Approximate values from a learned model for known or invented materials (not simulated directly):

Si0.78125Ge0.21875/Si on GaAs(001) by ML-HSE06+SOC (remark: this method failed a lab check) => hole barrier from the first layer into the second 0.1 eV